Crystal & Space group & Theory & Remark & Result \\
\hline
AgCoS2 & P63/mmc & ML-r²SCAN & - & mean lattice thermal conductivity with one isotope of each element at 300 K by the Boltzmann equation in r2SCAN 24.7 W/(m K) \\
ordered Mg0.25Zn0.75S & No. 31 & ML-r²SCAN and r²SCAN+rVV10 & - & static permittivity 7.8 \\
amorphous As53Se27Te20 & - & ML-r²SCAN+D3 & a learned potential made the glass & formation energy 0.07 eV/atom \\
Bi4Pd7Zn & No. 36 & ML-r²SCAN & - & phonon-limited resistivity at 300 K 53 μΩ cm \\
Pnnm PtGe2(110) on Ia-3 Sc2O3(110) & - & ML-r²SCAN+rVV10 with HSE06 band edges & this method failed a lab check & electron barrier 1.98 eV \\
Ni(001) on anti-anatase-structured Mo2N(100) & - & ML-r²SCAN+rVV10 & this method failed a lab check & work of separation 4.00 J/m² \\
amorphous Ga0.9B0.1O1.5 in contact with GaN & - & ML-r²SCAN with hybrid band edges & a learned potential made the glass; this method failed a lab check & electron barrier 0.65 eV \\
ordered InI0.75Cl0.25 & No. 65 & ML-r²SCAN+rVV10 & - & hole mass 0.253 m_e \\